Machine-learning estimates (not calculations).

compound  symmetry  case  theory  remark  result
Ge₂LuNbO₆  #14  -  ML-r2SCAN+rVV10  -  formation energy -2.49 eV/atom
BiDy₃Cs₄Se₂S₆  #143  -  ML-r²SCAN  -  electronic permittivity by r2SCAN 5.17
CaMgSi  Pnma  neutral Si vacancy, Si-rich  ML-r²SCAN  -  formation energy 2.60 eV
AlCdCaAsS₂  #160  (0001) surface  ML-r2SCAN+rVV10  -  surface energy 0.70 J/m2
Sb2Se3  C2/m  Ni on Sb's site, in the growth that favours it most  ML-r2SCAN+rVV10 with HSE06 band edges  further charges may be stable  formation energy with Fermi level in mid gap 0.66 eV
Li₂GeTe₂S  #36  -  ML-HSE06+D3  -  predicted band gap 1.83 eV
bilayer HgHCl  -  -  ML-r2SCAN+rVV10  this method failed a lab check  work of separation 0.321 J/m²
PuLa₃O₈  #12  La vacancy (V(La)) diffusion, ion charge: 3, path: the easiest  ML-r2SCAN+U on a learned potential's paths  -  migration barrier 2.33 eV